Estimates for ideal, clean interfaces

| formula | functional | remark | interfacial work of separation [J/m²] |
|---|---|---|---|
| tetragonal TaO2 (110) grown on cubic Li2Se (110) | ML-estimated r2SCAN+rVV10 | this method failed a lab check: work of separation | 0.8 |
| cubic ErAuSn (110) grown on tetragonal SmSF (001) | ML-estimated r2SCAN+rVV10 | - | 1.4 |
| rhombohedral MgAl2Se4 (0001) grown on hexagonal InGaO3 (0001) | ML-estimated r2SCAN+rVV10 | - | 0.3 |
| cubic YH2 (110) grown on hexagonal HfB2 (10-11) | ML-estimated r2SCAN+rVV10 | - | 2 |
| orthorhombic MoP2 (010) grown on CrB-type TaB (010) | ML-estimated r2SCAN+rVV10 | - | 3.8 |
| tetragonal MnIr (112) grown on NaTl-type LiGa (111) | ML-estimated r2SCAN+rVV10 | - | 2.7 |
| cubic TaN (100) grown on bcc Ta (110) | ML-estimated r2SCAN+rVV10 | - | 3.6 |
| cubic ZrRh3 (111) grown on trigonal BaMg2Sb2 (10-11) | ML-estimated r2SCAN+rVV10 | this method failed a lab check: work of separation | 1.9 |
| Fm-3m Na2S(110) on Pm-3m CsPbCl3(110) | ML-estimated r2SCAN+rVV10 | - | 0.5 |
| fcc Pt (110) grown on cubic HfW2 (110) | ML-estimated r2SCAN+rVV10 | - | 7.2 |
| hexagonal ZrB2 (11-20) grown on ZrSi2-type HfGe2 (010) | ML-estimated r2SCAN+rVV10 | - | 3.3 |
| trigonal Li2CeN2 (0001) grown on cubic SiC2N4 (111) | ML-estimated r2SCAN+rVV10 | - | 1.5 |
| hexagonal VP (10-10) grown on hexagonal ScB2 (10-11) | ML-estimated r2SCAN+rVV10 | - | 2.6 |
| rhombohedral PtTe (0001) grown on fcc Co (110) | ML-estimated r2SCAN+rVV10 | - | 2.1 |
| hexagonal NbSe2 (0001) grown on orthorhombic Ru2Si (001) | ML-estimated r2SCAN+rVV10 | - | 1.5 |
| orthorhombic CaAg (001) grown on palmierite-type Ba3P2O8 (0001) | ML-estimated r2SCAN+rVV10 | this method failed a lab check: work of separation | 0.7 |
| orthorhombic Sr2Si (001) grown on orthorhombic Sr2PdO3 (001) | ML-estimated r2SCAN+rVV10 | - | 0.9 |
| cubic LaMg2 (110) grown on cubic FeNi3 (110) | ML-estimated r2SCAN+rVV10 | - | 3.3 |
| hexagonal Nd (0001) grown on rhombohedral ZrCl2 (0001) | ML-estimated r2SCAN+rVV10 | this method failed a lab check: work of separation | 0.8 |
| Ca (001) on MoO2 (100) | ML-estimated r2SCAN+rVV10 | this method has passed no lab check, and failed one on pairs that react | 2.4 |
| monoclinic Ga2O3 (100) grown on rhombohedral LaCuO2 (01-12) | ML-estimated r2SCAN+rVV10 | - | 0.9 |
| P6322 BaAl2O4(10-10) on R-3 ZnGeO3(0001) | ML-estimated r2SCAN+rVV10 | - | 1.7 |
| hexagonal Ti (10-10) grown on Heusler Co2FeGa (100) | ML-estimated r2SCAN+rVV10 | - | 4.8 |
| tetragonal MoSi2 (001) grown on α2-Ti3Al (10-10) | ML-estimated r2SCAN+rVV10 | - | 4.2 |